ML-DFT-r2SCAN gives Cu4Zn3Ga2 (P3m1) a plasma frequency of 7.57 eV.
ML-HSE06+SOC predicts that Al0.4375Ga0.5625As/In0.125Ga0.875As on GaAs(001) (remark: this method failed a lab check) has an electron barrier from the first layer into the second of -0.52 eV.
ML-HSE06 on a learned potential's paths predicts that O vacancy diffusion in CaZrO3 (Pnma) (ion charge: -2, path: the easiest) has a migration barrier of 0.61 eV.
ML-r2SCAN+rVV10 predicts that the Sr (111)–MoSi-ended Mo3Si (001) (A15 structure) interface (remark: this method failed a lab check) has a work of separation of 2.03 J/m².
ML-r2SCAN+rVV10 predicts that Hf2ZrO5Se (P2_1/c) has an estimated band gap of 2.02 eV.
ML-r2SCAN with HSE06 band edges predicts that a native N interstitial in LaAl7N8 (Cm) (remark: further charges may be stable) has a transition level above valence band (0/-1) of 2.18 eV.
ML-r2SCAN+rVV10 predicts that Rb3Sb3TeS5 (P3m1) has a mean electron mass of 0.34 m_e.
ML-RPBE gives PrNiCu3 (131) (Cmmm) an adsorption energy of H by RPBE of -0.58 eV.